# Predictions of a model fitted to DFT for materials that may not exist

Calculations on Ba5Al2Ga3Cl25 (space group P-1) with ML-r2SCAN meta-GGA yield an electronic permittivity of 2.82.
Calculations on Ga$_{3}$SbS$_{3}$ (space group Cm) with ML-HSE06 hybrid DFT yield an electronic permittivity of 7.10.
Calculations on Na2CoF4 (space group Pbam) with ML-HSE06 hybrid DFT yield an electronic permittivity of 2.04.
With ML-HSE06 hybrid DFT, we obtain for Ta$_{6}$Cu$_{11}$O$_{26}$ (space group P$\bar{1}$) an electronic permittivity of 4.46.
Calculations on ScBTe3 (space group R-3c) with ML-r2SCAN meta-GGA yield an electronic permittivity of 10.2.
Calculations on Sr$_{2}$RuC$_{18}$H$_{18}$Cl$_{6}$ (space group P$\bar{3}$) with ML-r2SCAN meta-GGA yield an electronic permittivity by r2SCAN of 3.62.
With ML-HSE06, on the structure from r2SCAN+U, we obtain for KCr(SO4)2 (space group C2/m) an electronic permittivity of 2.58.
With ML-r2SCAN meta-GGA, we obtain for Li2ZnO2 (space group P21/c) an electronic permittivity by r2SCAN of 3.37.
With ML-r2SCAN and r2SCAN+rVV10, we obtain for ThTlTe$_{2}$Br (space group P2$_{1}$/m) an electronic permittivity of 6.79.
Calculations on K10Hf3Mg5Ti2O20 (space group Pnma) with ML-r2SCAN meta-GGA yield an electronic permittivity by r2SCAN of 3.13.
Calculations on AlLaGeS$_{4}$ (space group P2$_{1}$) with ML-HSE06 hybrid DFT yield an electronic permittivity of 5.83.
Calculations on Si$_{2}$B$_{2}$O$_{7}$ (space group Pnma) with ML-HSE06 hybrid DFT yield an electronic permittivity of 2.48.
With ML-r2SCAN meta-GGA, we obtain for BaSc2NiO5 (space group P2/c) an electronic permittivity of 4.72.
With ML-HSE06 hybrid DFT, we obtain for SnPbTl$_{2}$F$_{6}$ (space group P1) an electronic permittivity of 3.40.
With ML-HSE06 hybrid DFT, we obtain for HoSeF (space group P4/nmm) an electronic permittivity of 5.89.
Calculations on AlO$_{4}$N (space group P$\bar{1}$) with ML-r2SCAN and r2SCAN+rVV10 yield an electronic permittivity of 2.47.